Machine-learning estimates, not calculations

estimated r2SCAN+rVV10 gives PdCu3 (100) on BaMoO3 (100) an interfacial work of separation of 1.9 J/m^2.